Estimates, from a fitted model

For each compound: ML-estimated highest optical phonon frequency [cm⁻¹]; ML-estimated enthalpy of formation [eV/atom]; ML-estimated bulk modulus [GPa]; ML-estimated Debye temperature Θ_D [K]; ML-estimated Young's modulus [GPa]
MgAs2Ge: 313, -0.34, 63, 296, 71
Si0.95Sn0.05: 522, -0.02, 90, 560, 140
K2MgCrF7: 573, -3.35, 66, 471, 90
K2Na4Zn2O5: 579, -1.61, 51, 362, 57
Mn4Ga4FeS11: 423, -0.93, 49.3, 286, 63
Al3VC (P63/mmc): 653, -0.29, 135, 632, 230
LiMnC2 (P-6m2, #187): 1155, -0.06, 108, 603, 170
K6LaSi2AsO11: 997, -2.59, 53, 363, 66